Predictions of a model fitted to DFT for real and hypothetical materials

1. Pu7Si2Ag14Ir (P3m1): ML-r²SCAN compression modulus 83 GPa
2. Tm<sub>6</sub>Sr<sub>3</sub>Se<sub>8</sub>S<sub>4</sub> (P-1, No. 2): ML-r²SCAN G 32.7 GPa
3. Hg<sub>5</sub>P<sub>2</sub>Br<sub>4</sub> (C222, No. 21): ML-r²SCAN r2SCAN electronic dielectric constant 5.88
4. (20-3) GaSrBa surface (C2/m, No. 12): ML-RPBE ΔE<sub>ads</sub>(CO) at the RPBE level -0.88 eV
5. (211) CdCo<sub>4</sub>Zr surface (F-43m, No. 216): ML-r²SCAN WF 4.14 eV
6. TaC(100) (Fm-3m) on top of SrCuAs(10-10) (P6<sub>3</sub>/mmc): ML-r2SCAN+rVV10 with HSE06 band edges (remark: this method failed a lab check) barrier height Φ<sub>Bn</sub> 0.59 eV
7. In<sub>5</sub>CoY (P4/mmm, No. 123): ML-r²SCAN plasma energy 4.32 eV
8. LiSb<sub>3</sub>O<sub>8</sub> (C2/c, No. 15), lithium vacancy (V<sub>Li</sub>) diffusion, ion charge: 1, path: the easiest: ML-r2SCAN on a learned potential's paths migration energy barrier 1.79 eV